{"formula": "Cu₂Mg₃(AsO₄)₃", "sg": "C2/c", "xc": "ML-HSE06", "low-frequency dielectric constant": 8.3}